Approximate values from a learned model for real and hypothetical materials (not calculations)

When Ta16RhBa7O48 (space group P-31m, #162) is calculated with ML-DFT-r2SCAN, the CBM effective mass is 16.3 m₀.